Estimates, from a fitted model

Columns: ML-estimated band gap energy [eV]; ML-estimated atomic volume Ω [Å³]; ML-estimated modulus of elasticity [GPa]
Cs2BiAgI2.2Br3.8 is 2.18, 39, 22.4
Ag3WBrO4 is 2.65, 16.6, 29.3
CdS3Ti is 1.15, 20, 69
ErAg0.8Cu0.2Se2 is 1.78, 24, 65
BI9Xe3 is 1.66, 42, 11.4
KNb0.3Ta0.7Se2O7 is 4.07, 15.7, 57
Ga0.91In0.09As is 1.28, 23, 105
K2Nd2O10Zr3 is 4.90, 14.6, 172
NbS4Sm is 1.58, 22, 79
calcium metaplumbate (CaPbO3) is 2.32, 13.7, 144
Li3.3Co1.7WO6 is 2.36, 9.4, 150
Li2SrSn2S6 is 2.71, 23, 48.5
Zn0.04Cu3.96SnS4 is 1.10, 18.5, 59
Ag3Al3Bi2Se11Si is 1.61, 25, 42.5
Ga2S2Se (R-3m) is 2.54, 23, 54
Ag6ClPSe5 (F-43m) is 1.58, 23, 28.4
Cd4KSe18Tb9 is 1.92, 28, 52
Co2Ge2.96Si0.04Se3 is 0.59, 17.9, 166
H6O10Rb2SeTe is 4.17, 13.0, 32.2
EuInP3Zn2 is 1.00, 22, 92
K2O2Zn is 3.73, 17.8, 51
MnOSSr is 2.37, 19.5, 76
Sr0.08Ca3.92As2Se is 1.76, 26, 74
Pb0.8Sn0.2I2 is 2.24, 41, 18.9
Bi1.9Sc0.1TeSe2 is 0.34, 30, 51
CdTeBr is 2.17, 31, 28.7
KSe2Sn is 1.32, 28, 44.5
AgK2Sc3Se6 is 1.62, 25, 64
MgTi2V2O10 is 2.56, 12.1, 150
EuGeLi2Se4 is 2.21, 24, 48.8
RbSbTe3 is 0.80, 38, 21.8
Ba2.92Ca0.08Hf2TiO9 is 3.59, 13.9, 256